Surrogate-model predictions

crystal  symmetry  system  functional  result
monoclinic HfO2  -  complex of boron replacing hafnium and the oxygen self-interstitial  surrogate hybrid DFT (HSE06)  pair binding energy (> 0 is attractive) for neutral pair from neutral constituents 1.45 eV
wurtzite ZnO  -  complex of copper replacing zinc and phosphorus replacing zinc  ML-predicted hybrid DFT (HSE06)  pair binding energy (> 0 is attractive) for (Cu(Zn)-P(Zn))[+3] from Cu(Zn)[0] + P(Zn)[+3] 0.28 eV
InGaZnO4  P2/m  complex of germanium replacing gallium and tungsten replacing indium, ordered alloy structure  estimated hybrid DFT (HSE06)  pair binding energy (> 0 is attractive) for (Ge(Ga)-W(In))[+2] from Ge(Ga)[+1] + W(In)[+1] -0.34 eV
α-Al2O3  R-3c  Hf on Al's site next to interstitial Mn  surrogate hybrid DFT (HSE06)  pair binding energy (> 0 is attractive) for (Hf(Al)-Mn(i))[0] from Hf(Al)[0] + Mn(i)[0] 1.4 eV